Estimated by a model fitted to DFT

- monoclinic HfO2 (P21/c), Ca substituting for Hf next to Ca on the Hf sublattice: estimated HSE06 stabilization energy of the pair in Ca_Hf(-1) + Ca_Hf(0) → Ca_Hf–Ca_Hf(-1) 1.07 eV
- 3C-SiC, C on Si's site next to Cl on C's site: surrogate HSE06 binding energy (Fermi level at the conduction band's bottom) 2.43 eV